Estimates, from a fitted model

# ML-estimated bulk modulus [GPa]; ML-estimated volume per atom [Å³]; ML-estimated thermal conductivity [W/(m K)]
Ce0.75Sr0.25 = 16.3, 41, 6.8
HoAlS2 = 64, 21, 7.6
DyCu2Ge2 = 102, 16.7, 36
tetragonal SrFe1.3Ni0.7As2 [I4/mmm, tetragonal] = 59, 19.1, 3.8
As2Te2Se = 42.2, 27, 1.1
Rb6Fe4O9 = 51, 18.3, 2.7
NdAg4Ga2 = 85, 18.8, 15
AuPCo2 = 186, 12.7, 13